According to ML-r2SCAN+rVV10, Ca2SnCl6 (space group R-3m) has an elastic modulus of 22.3 GPa.
According to ML-DFT (r2SCAN), TaVRuAl (space group F4̄3m) has a density of 10.0 g/cm^3.
At the ML-r2SCAN+rVV10 level, NaFeNbS₃ (space group C2) shows a widest gap in the phonon density of states of 14 1/cm.
According to ML-r2SCAN+rVV10 with HSE06 band edges, SiSe₂(010) on top of ilmenite-type CaSnO₃(011̄2) has a CBM of SiSe₂ relative to CaSnO₃ of -1.68 eV.